Surrogate-model predictions

- cubic Y2O3 (Ia-3), Hf_Y-Na_i complex: ML-predicted HSE06 binding energy (positive if they attract) (between neutral defects) 0.51 eV